ML estimates for possibly hypothetical materials (not first-principles results):

Y2Ag5Al5 (Pmmm, orthorhombic) by ML-r²SCAN → imaginary part of the interband dielectric function at 0.75 eV 24.6
La8Al16Ru8Pt7Rh (P4/mmm) by ML-r²SCAN → imaginary part of the interband dielectric function at 0.75 eV 37.7
Ca2MnCr4As3Au4 (P-42m, tetragonal) by ML-r²SCAN → imaginary part of the interband dielectric function at 0.75 eV 20.0
La3Al7Co2Si4Ni8 (Fmm2, orthorhombic) by ML-r²SCAN → imaginary part of the interband dielectric function at 0.75 eV 42.2
CaAl7Ga2Ge4 (F222, orthorhombic) by ML-r²SCAN → imaginary part of the interband dielectric function at 0.75 eV 58
Sc3ZnGa12 (P4/mmm, tetragonal) by ML-r²SCAN → imaginary part of the interband dielectric function at 0.75 eV 78
Li3Ir2Al3 (R3m, rhombohedral) by ML-r²SCAN → imaginary part of the interband dielectric function at 0.75 eV 46.4
VPt4Ru3 (Pmmm, orthorhombic) by ML-r²SCAN → imaginary part of the interband dielectric function at 0.75 eV 118
LaAu8Ga4 (I4/mmm, tetragonal) by ML-r²SCAN → imaginary part of the interband dielectric function at 0.75 eV 71
Dy2CuF4 (R-3m, rhombohedral) by ML-r²SCAN+U → imaginary part of the interband dielectric function at 0.75 eV 0.437
Mg3Mn2Ge3 (Cmcm, orthorhombic) by ML-r²SCAN → imaginary part of the interband dielectric function at 0.75 eV 30.6
Ba2AuPtN (P4/mmm, tetragonal) by ML-r²SCAN+rVV10 → imaginary part of the interband dielectric function at 0.75 eV 15.4
Y3RuAg5 (P-62m, hexagonal) by ML-r²SCAN → imaginary part of the interband dielectric function at 0.75 eV 49.0
Sc2Ga3 (Fdd2, orthorhombic) by ML-r²SCAN → imaginary part of the interband dielectric function at 0.75 eV 46.0
Sr2ZnY3 (Cm, monoclinic) by ML-r²SCAN → imaginary part of the interband dielectric function at 0.75 eV 38.2
PdRhZnAl4 (P4/mmm, tetragonal) by ML-r²SCAN → imaginary part of the interband dielectric function at 0.75 eV 36.7